# Surrogate-model predictions for real and hypothetical materials (not calculations)

crystal  method  remark  predicted Tauc gap [eV]
amorphous 57.5B2O3·26.8SiO2·15.7MgO  ML-r2SCAN with HSE06's shift  a learned potential made the glass; this method failed a lab check  7.6
amorphous Si78La14Mo8 oxynitride with 18% N  ML-r2SCAN with HSE06's shift  a learned potential made the glass; this method failed a lab check  4.5
amorphous 51.4SnO2·29.7ZnO·14.3In2O3·4.6TiO2  ML-r2SCAN with HSE06's shift  a learned potential made the glass; this method failed a lab check  2.3
a-(WO3)0.925(Al2O3)0.048(In2O3)0.027  ML-r2SCAN with HSE06's shift  a learned potential made the glass; this method failed a lab check  4.0
a-Si0.66P0.24La0.1O0.992N0.719  ML-r2SCAN with HSE06's shift  a learned potential made the glass; this method failed a lab check  5.1
amorphous 32.7Al2O3·31.8Ga2O3·22.4Nb2O5·13.1SiO2  ML-r2SCAN with HSE06's shift  a learned potential made the glass; this method failed a lab check  4.5
a-(SiO2)0.98(Na2O)0.02  ML-r2SCAN with HSE06's shift  a learned potential made the glass; this method failed a lab check  7.8
amorphous Ta38Ti31Hf22Nb9 oxide  ML-r2SCAN with HSE06's shift  a learned potential made the glass; this method failed a lab check  4.3
amorphous 49.3Ta2O5·22.4GeO2·17.9TiO2·10.4HfO2  ML-r2SCAN with HSE06's shift  a learned potential made the glass; this method failed a lab check  4.6
amorphous 56.6TiO2·20.5Bi2O3·16.9GeO2·6SiO2  ML-r2SCAN with HSE06's shift  a learned potential made the glass; this method failed a lab check  3.8
amorphous Al67Si33 oxynitride with 93% N  ML-r2SCAN with HSE06's shift  a learned potential made the glass; this method failed a lab check  4.2
amorphous 36.8TiO2·14.9Nb2O5·26.4ZrO2·21.8SiO2  ML-r2SCAN with HSE06's shift  a learned potential made the glass; this method failed a lab check  4.3